| crystal | functional | remark | interface separation energy [J/m2] |
|---|---|---|---|
| Mo₂C(010) [Pbcn] on a ZnPdF₆(0001) [R3̄] substrate, lattice match 2 | ML-r2SCAN+rVV10 | this method failed a lab check | 4.8 |
| Ba₂ZnN₂(101) [I4/mmm] on a CdTe(110) [F4̄3m] substrate | ML-r2SCAN+rVV10 | this method failed a lab check | 0.6 |